- lanthanum(III) tungstate in P2₁3, #198: ML-DFT-HSE06 predicted minimum direct band gap 6.26 eV